ML-r2SCAN meta-GGA gives Cs2UO2F4 (C2/m) an average electron effective mass of 48 m₀.

ML-r2SCAN+rVV10 gives Rb4CaBr6 (R-3c) an average electron effective mass of 0.38 m₀.

ML-r2SCAN meta-GGA gives AgO₆Si₂Tl (R3̄, rhombohedral) an average electron effective mass of 0.48 m₀.

ML-r2SCAN meta-GGA gives Co₃O₈Zn₂ (P4₃32, cubic) an average electron effective mass of 5.6 m₀.

ML-r2SCAN meta-GGA predicts that sodium tetratitanate (Na₂Ti₄O₉) (C2/m, monoclinic) has an average electron effective mass of 4.3 m₀.

ML-r2SCAN+U predicts that Mn2MoO6 (Pnnm) has an average electron effective mass of 1.97 m₀.

ML-r2SCAN+rVV10 predicts that F₅O₂Zr (Cmmm, orthorhombic) has an average electron effective mass of 4.1 m₀.

ML-r2SCAN+U gives CeCl₂F (C2/c, monoclinic) an average electron effective mass of 41 m₀.